A fitted model's guesses for materials that may not exist (not simulated directly):

Calculations on CaGd2ZrO6 [P2_1/c] with ML-DFT-HSE06 (remark: without LO-TO splitting) yield an ω_max(Γ) of 675 1/cm.

With ML-r2SCAN+rVV10, we obtain for Sn2Cu3O2(NO3)2(SeO3)2 [Cmc21] (remark: without LO-TO splitting) an ω_max(Γ) of 1487 1/cm.